Surrogate-model predictions

estimated r2SCAN+rVV10 gives I4/mmm Pa(110) on Pm-3m PrCd(111) an interfacial work of separation of 2.6 J m⁻².
estimated r2SCAN+rVV10 gives Pd(111) in contact with TaN-terminated Ta2N(11−21) (remark: this method has passed no lab check, and failed one on pairs that react) an interfacial work of separation of 4.6 J m⁻².
estimated r2SCAN+rVV10 gives P-3m1 SrMg2N2(0001) on Fm-3m LiI(111) an interfacial work of separation of 0.6 J m⁻².
estimated r2SCAN+rVV10 predicts that the CeO2(111) [Fm-3m]/CdBr2(0001) [P63mc] [4H polytype] interface has an interfacial work of separation of 0.3 J m⁻².
estimated r2SCAN+rVV10 gives Fm-3m Co2FeSi(110) on Fm-3m HfC(100) an interfacial work of separation of 3.4 J m⁻².
estimated r2SCAN+rVV10 gives the PdGe(011) [Pnma]/NbIr(101) [P4/mmm] interface an interfacial work of separation of 2.9 J m⁻².
estimated r2SCAN+rVV10 gives the ZnSnAs2(110) [I-42d]/Bi2OS2(001) [P4/nmm] interface an interfacial work of separation of 0.4 J m⁻².
estimated r2SCAN+rVV10 predicts that the CuGaS2(110) [I-42d]/GdGaO3(100) [Pnma] interface has an interfacial work of separation of 1.3 J m⁻².
estimated r2SCAN+rVV10 gives the NaLuS2(0001) [R-3m]/AgCl(100) [Fm-3m] interface an interfacial work of separation of 0.7 J m⁻².
estimated r2SCAN+rVV10 gives the Sc2C(0001) [P-3m1]/LiCoO2(0001) [R-3m] interface (remark: this method failed a lab check: work of separation) an interfacial work of separation of 0.8 J m⁻².
estimated r2SCAN+rVV10 predicts that the Li3As(10-10) [P63/mmc]/RbLuS2(10-14) [R-3m] interface has an interfacial work of separation of 0.5 J m⁻².
estimated r2SCAN+rVV10 predicts that Fm-3m Cu(100) on Ibam Ti6Ge5(010) has an interfacial work of separation of 3 J m⁻².
estimated r2SCAN+rVV10 predicts that the Co2B(110) [I4/mcm]/Lu(10-11) [P63/mmc] interface has an interfacial work of separation of 4.7 J m⁻².
estimated r2SCAN+rVV10 predicts that the Nb3B4(001) [Immm]/Ag3Sn(001) [Pmmn] interface has an interfacial work of separation of 3.1 J m⁻².
estimated r2SCAN+rVV10 predicts that Ga(010) in contact with SrO(001) (remark: this method failed a lab check: a work of adhesion's change between two substrates) has an interfacial work of separation of 0.8 J m⁻².
estimated r2SCAN+rVV10 predicts that the TmAu(110) [Pm-3m]/Nb2Se(001) [C2/m] interface has an interfacial work of separation of 1.8 J m⁻².
estimated r2SCAN+rVV10 predicts that the AlB2(10-11) [P6/mmm]/BaZrO3(100) [Pm-3m] interface (remark: this method failed a lab check: work of separation) has an interfacial work of separation of 1.3 J m⁻².
estimated r2SCAN+rVV10 gives Al3Sc(111) in contact with SrMoO4(001) (remark: this method failed a lab check: a work of adhesion's change between two substrates) an interfacial work of separation of 0.9 J m⁻².
estimated r2SCAN+rVV10 gives Pnma GeS(100) on Pnma SrH2(001) an interfacial work of separation of 0.5 J m⁻².
estimated r2SCAN+rVV10 predicts that the ZrSi(111) [Cmcm]/RuAl(100) [Pm-3m] interface has an interfacial work of separation of 4.8 J m⁻².
estimated r2SCAN+rVV10 gives the Cu(110) [Fm-3m]/AlTi4N3(0001) [P63/mmc] interface an interfacial work of separation of 4.3 J m⁻².
estimated r2SCAN+rVV10 gives the GaAs(110) [F-43m]/SrN2O6(110) [Pa-3] interface an interfacial work of separation of 0.3 J m⁻².
estimated r2SCAN+rVV10 predicts that the YRh2(111) [Fd-3m]/W(100) [Im-3m] interface has an interfacial work of separation of 4.4 J m⁻².
estimated r2SCAN+rVV10 gives the Pd7Se4(010) [P21212]/GeS(001) [Pnma] interface (remark: this method failed a lab check: work of separation) an interfacial work of separation of 1.1 J m⁻².